Surrogate-model predictions for real and hypothetical materials

Fe5InSn6 (Cmmm, orthorhombic) by ML-DFT (r2SCAN) → Re(ε) at 633 nm -0.9
Ca2Ti6Zn (P-3m1) by ML-DFT (r2SCAN) → Re(ε) at 633 nm -2.7
InSi2Ag2Ir3Pd2 (R3m, rhombohedral) by ML-DFT (r2SCAN) → Re(ε) at 633 nm -3.6
LaPd2Al (Pmma) by ML-DFT (r2SCAN) → Re(ε) at 633 nm -3.3
SrV7B28C4S3 (Immm, orthorhombic) by ML-DFT (r2SCAN) → Re(ε) at 633 nm 6.2
MgHf3Pt4 (R-3m, rhombohedral) by ML-DFT (r2SCAN) → Re(ε) at 633 nm -6.4
Ca7Sc7Ga3Co7P7N9 (C2/m, monoclinic) by ML-DFT (r2SCAN) → Re(ε) at 633 nm 7.1
Tb4Zn3Al (Pmmm, orthorhombic) by ML-DFT (r2SCAN) → Re(ε) at 633 nm 1.9
Cu3IrPt3Au (Pm-3n, cubic) by ML-DFT (r2SCAN) → Re(ε) at 633 nm -14.4
SrHf2Au6 (P2/m) by ML-DFT (r2SCAN) → Re(ε) at 633 nm 2.1
Mn3FePd6 (Cm, monoclinic) by ML-DFT (r2SCAN) → Re(ε) at 633 nm -1.1
La2NbPd7Au4 (P4/mmm, tetragonal) by ML-DFT (r2SCAN) → Re(ε) at 633 nm 4.0
Mg3Rh2P2 (Cmcm) by ML-DFT (r2SCAN) → Re(ε) at 633 nm -0.5
Co7Ir (Fm-3m) by ML-DFT (r2SCAN) → Re(ε) at 633 nm -8.4
Y4GeS3 (I4/mmm, tetragonal) by ML-r2SCAN+rVV10 → Re(ε) at 633 nm 3.1
ZrTaSi (Fmmm, orthorhombic) by ML-DFT (r2SCAN) → Re(ε) at 633 nm 5.0
Cu2MnTe3 (Pmmn, orthorhombic) by ML-r2SCAN+rVV10 → Re(ε) at 633 nm 3.3
LaScAg2Ge2 (P3m1, trigonal) by ML-DFT (r2SCAN) → Re(ε) at 633 nm 5.1
Y4RuS2 (Cmcm, orthorhombic) by ML-r2SCAN+rVV10 → Re(ε) at 633 nm 2.9
In3Ag8Sn9Sb12 (P4_2/mmc, tetragonal) by ML-DFT (r2SCAN) → Re(ε) at 633 nm -14.6
Nb5AgGe2 (I4/mcm, tetragonal) by ML-DFT (r2SCAN) → Re(ε) at 633 nm 1.7
YAuZn (Cmcm) by ML-DFT (r2SCAN) → Re(ε) at 633 nm -8.0
Cr2Rh3Cu (P4/mmm, tetragonal) by ML-DFT (r2SCAN) → Re(ε) at 633 nm -11.9
Mg2Pd5ZnB2 (P4/mbm, tetragonal) by ML-DFT (r2SCAN) → Re(ε) at 633 nm -6.0